monoclinic Ca5Pm7Tl2Th2N4 (space group P2/m, monoclinic), (001)-oriented surface / ML-r2SCAN / surface formation energy: 0.73 J m-2
rhombohedral Li2SmScFe2At12 (space group R-3, rhombohedral), temperature: 300 / ML-r2SCAN / κL (avg., isotopically pure, 300 K, r2SCAN-BTE): 0.43 W/mK
NaCoF4 (space group P21/c), (001) surface, from the bulk band edges / ML-r²SCAN+U / IP: 8.81 eV
hexagonal La3Al8Zn2Fe4Ag4 (space group P6_3/mmc, hexagonal), (10-11)-oriented surface / ML-r2SCAN / surface formation energy: 1.31 J m-2
Ca0.5Pb0.5TiO3/LaGa0.25Sc0.75O3 (substrate: LaAlO3(001)) / an ML model of a dielectric-dependent hybrid + spin-orbit coupling (remark: this method failed a lab check) / valence band offset Ev(first layer) − Ev(second layer): 1.36 eV
monoclinic calcium thorium phosphate (space group Pc, monoclinic), (010)-oriented surface / ML-r2SCAN / surface formation energy: 0.73 J m-2
Ge43Sb22S35 glass (at.%) / ML-r²SCAN+rVV10 (remark: a learned potential made the glass) / ΔE_form: -0.05 eV atom⁻¹
trigonal KTa3O8 (space group P-3m1, trigonal) / ML-HSE06 / E_f: -2.83 eV atom⁻¹
(Y2O3)0.207(ZrO2)0.345(Al2O3)0.172(HfO2)0.276 glass / ML-r²SCAN with HSE06's shift (remark: a learned potential made the glass; this method failed a lab check) / estimated Eg (Tauc): 5.43 eV
orthorhombic YbRh2S5 (space group Cmcm, orthorhombic) / ML-r²SCAN+rVV10 / plasma energy ħω_p: 1.32 eV
trigonal Ti8Al2Ni2Sb2C (space group P31m, trigonal) / ML-r2SCAN / plasma energy ħω_p: 1.68 eV
hexagonal Bi2SeS5 (space group P6_3/mmc, hexagonal), (20-21)-oriented surface / ML-r²SCAN+rVV10 / IP: 5.52 eV
film of TiN(001) on HfO2(001) (tetragonal zirconia type) / ML-r²SCAN+rVV10 with HSE06 band edges / n-type Schottky barrier height: 1.25 eV
C2/c ferrous metasilicate clinopyroxene, (10-1)-oriented surface / ML-r²SCAN+U / surface formation energy: 0.88 J m-2
monoclinic Fr2Sn(C2O4)2 (space group C2/c, monoclinic) / ML-r2SCAN / estimated band gap: 3.58 eV
Mn6CdH6I8Cl12 (space group P2) / ML-r²SCAN+U+rVV10 / effective mass of a hole (m*h): 3.6 mₑ
film of Cmcm DyCl3(021) on R-3m Bi2Te3(0001) / ML-r²SCAN+rVV10 (remark: this method failed a lab check) / ideal work of separation (W_sep): 0.14 J m-2
orthorhombic Ca2MnSb2 (space group Cmc2_1, orthorhombic) / ML-r²SCAN+rVV10 / effective mass of a hole (m*h): 0.74 mₑ
monoclinic CaGd2Te4 (space group P2/m, monoclinic), (001)-oriented surface, from the bulk band edges / ML-r2SCAN / IP: 3.58 eV
monoclinic HgAc2S4 (space group C2, monoclinic) / ML-r²SCANh / E_f: -1.89 eV atom⁻¹
orthorhombic Cs3RbHg2S4 (space group Pmmn, orthorhombic), Rb_Hg defect / ML-r²SCAN with HSE06 band edges (remark: further charges may be stable) / (-/0) CTL above the VBM: 1.17 eV
PdZn/AlGaN2(000-1) Schottky junction / ML-r²SCAN with HSE06 band edges (remark: this method failed a lab check) / n-type Schottky barrier height: 2.80 eV
cubic titanium trialuminide (space group Pm-3m, cubic) / ML-r2SCAN / E_f: -0.40 eV atom⁻¹
orthorhombic CaN4 (space group Pnma, orthorhombic), (101)-oriented surface / ML-BEEF-vdW, on RPBE's structures / adsorption energy ΔE_O calculated with the BEEF-vdW functional: 0.45 eV
cubic Y12Co6Ga (space group Im-3, cubic), (100)-oriented surface / ML-r2SCAN / H2O adsorption energy (r2SCAN): -1.01 eV
K0.5Na0.5TaO3/Y0.5Bi0.5Al0.25Sc0.75O3 (substrate: Ba0.5Ca0.5SnO3(001)) / an ML model of a dielectric-dependent hybrid + spin-orbit coupling (remark: this method failed a lab check) / valence band offset Ev(first layer) − Ev(second layer): -0.85 eV
Al2Te2Se in bilayer form / ML-r²SCAN+rVV10 (remark: this method failed a lab check) / work of adhesion (Wad): 0.228 J m-2
ScAlHf2N2 (space group P63/mmc), (10-12) surface / ML-r2SCAN / work function Φ: 3.56 eV
LaCuTe2 (space group P2/m), La migration by the vacancy mechanism, charge: 3, path: the easiest / ML-r²SCAN on a learned potential's paths / migration barrier: 1.48 eV
tetragonal MnTcWO6 (space group P4_2nm, tetragonal) / ML-r²SCAN+U and HSE06 / static dielectric constant: 29.9
Na2SiAg2O4 (space group P-1), Mg on Na's site / ML-r²SCAN with HSE06 band edges (remark: further charges may be stable) / (0/+) CTL above the VBM: 2.27 eV
P6_3/mmc MoS2(0001) covered by Pnma Ni2Ge(001) / ML-r²SCAN+rVV10 with HSE06 band edges (remark: this method failed a lab check) / n-type Schottky barrier height: 0.58 eV